Machine-learning estimates, not calculations

P63/mmc Co(10-10) on I4/mmm ZrAl3(001) by ML-predicted r²SCAN+rVV10 -> work of separation 3.74 J/m²
Immm Nb3B4(001) on Fm-3m RaF2(111) by ML-predicted r²SCAN+rVV10 (remark: this method failed a lab check: work of separation) -> work of separation 0.81 J/m²
rhombohedral Pt3Te4(0001) on hexagonal Ti2AlC(0001) by ML-predicted r²SCAN+rVV10 -> work of separation 2.73 J/m²
orthorhombic Ru5Si3(010) on tetragonal Ba4As2O(001) by ML-predicted r²SCAN+rVV10 (remark: this method failed a lab check: work of separation) -> work of separation 1.91 J/m²
cubic Mo3Ge(110) on cubic Pd3Sn(111) by ML-predicted r²SCAN+rVV10 -> work of separation 3.73 J/m²
cubic Na(110) on tetragonal InGaP2(100) [zincblende (110)] by ML-predicted r²SCAN+rVV10 (remark: this method failed a lab check: work of separation) -> work of separation 1.16 J/m²
tetragonal BiOCl(001) on cubic K2Se(111) by ML-predicted r²SCAN+rVV10 -> work of separation 0.21 J/m²
cubic PaIr3(111) on hexagonal Ti2AlN(0001) by ML-predicted r²SCAN+rVV10 -> work of separation 5.82 J/m²
BN(110) (zinc blende structure)–Au(111) interface by ML-predicted r²SCAN+rVV10 (remark: this method failed its lab check) -> work of separation 0.73 J/m²
cubic InP(110) on tetragonal ZnIn2Te4(001) by ML-predicted r²SCAN+rVV10 -> work of separation 0.66 J/m²
Pm-3n V3Ge(100) on Immm V3B4(001) by ML-predicted r²SCAN+rVV10 -> work of separation 4.97 J/m²
monoclinic TaTe2(20-1) on cubic PrMg2(111) by ML-predicted r²SCAN+rVV10 -> work of separation 1.61 J/m²